Compound; Space group; System; Functional; Remark; Result
TiS2; Pnma; (100) surface, from the bulk band edges; ML-r2SCAN; -; VBM depth below vacuum 6.17 eV
Ta2Si on Cd2SeTe(001); -; -; ML-r2SCAN; -; areal energy density of the interface 1.12 J m⁻²
La₁₇As₆TiO₃₆(-111) surface; P1, No. 1; -; ML-r2SCAN; -; specific surface energy 0.63 J m⁻²
BiGaWO6; P312; Bi on Ga's site, in the growth that favours it most; ML-r2SCAN with HSE06 band edges; further charges may be stable; defect formation enthalpy with the Fermi energy at midgap 1.14 eV
Al₄Si₃O₁₂; I4₁22, No. 98; at 300 K; ML-r2SCAN; -; phonon thermal conductivity of the isotopically pure crystal 12.1 W/mK
Sr4Sb2S; I-42d; temperature: 300; ML-r2SCAN+rVV10; -; isotope-pure κph at T = 300 K, averaged over directions (BTE, r2SCAN) 1.16 W/mK
Bi₂MnGeS₆; R3, No. 146; Mn_Bi + Bi_Mn antisite pair, charge: 0; ML-r2SCAN+rVV10; -; ΔE for site exchange of a nearby atom pair 0.34 eV
ZnUB2O7; Pbcm; at 300 K; ML-r2SCAN; -; phonon thermal conductivity of the isotopically pure crystal 2.26 W/mK
SrNi7As2Pd2Rh3; P-4m2; Pd and Sr on each other's sites, charge: 0; ML-r2SCAN; -; ΔE for site exchange of a nearby atom pair 2.59 eV
Pd₃PtB; Immm, No. 71; -; ML-r2SCAN; -; plasma frequency 5.40 eV
dipotassium monosulfide; Pnma, No. 62; -; ML-HSE06; -; high-frequency relative permittivity 3.14
Tl₂Ca(CN₂)₂; R3, No. 146; -; ML-r2SCAN+rVV10; -; hole effective mass mp* 1.75 m_0